Approximate values from a learned model (not first-principles results)

Formula & Symmetry & Case & Theory & Remark & Result \\
\hline
niobium vanadium sulfide (NbVS$_{5}$) & P2$_{1}$/m & - & ML-r2SCAN+rVV10 & - & modulus of rigidity 28.3 GPa \\
Ca15GaCu17Sn3 & Cmmm & - & ML-r²SCAN & - & bare plasma frequency ω$_{pl}$ 2.78 eV \\
HfSiO$_{4}$ covered by crystalline Ta$_{3}$ZrC$_{4}$ & - & - & ML-r²SCAN & a learned potential made the glass & rigid work of separation 1.26 J m⁻² \\
Am$_{3}$BO$_{2}$ & Immm & (001) surface & ML-r²SCAN & - & vacuum work function 2.32 eV \\
amorphous Sb7Ge76Te17 & - & - & ML-r2SCAN+rVV10 & a learned potential made the glass & formation energy per atom (E$_{form}$) 0.17 eV atom⁻¹ \\
cadmium gallium sulfide (Cd$_{3}$Ga$_{4}$S$_{9}$) & P3$_{2}$21 & - & ML-G0W0 with spin-orbit coupling & - & predicted energy band gap 3.09 eV \\
SrCdNiWO$_{6}$ & Pc & - & ML-r2SCAN+U & without LO-TO splitting & maximum zone-center phonon frequency (no LO-TO splitting) 841 cm^-1 \\
Cu (copper) & - & isolated Sn solute atom & ML-r²SCAN & - & heat of solution ΔH$_{sol}$ from the pure element 0.53 eV \\
Zr$_{58}$Ti$_{23}$Al$_{15}$W$_{4}$ metallic glass & - & - & ML-r²SCAN & a learned potential made the glass & formation energy per atom (E$_{form}$) 0.00 eV atom⁻¹ \\
lithium scandium cobalt antimonide (LiScCoSb) & F$\bar{4}$3m & Ni at the Co position & an ML model of the study of a defect (r2SCAN+rVV10, against HSE06's band edges) & further charges may be stable & defect formation energy at mid-gap under the most favorable growth conditions 0.16 eV \\
beryllium ruthenium oxide (Be$_{2}$RuO$_{4}$) & P4$_{1}$22 & (112) surface, from the bulk band edges & ML-r²SCAN & - & valence band maximum below the vacuum level 5.62 eV \\
amorphous Sn52Zn22In16W10 oxide & - & - & ML-r²SCAN & a learned potential made the glass & DC dielectric constant 15.3 \\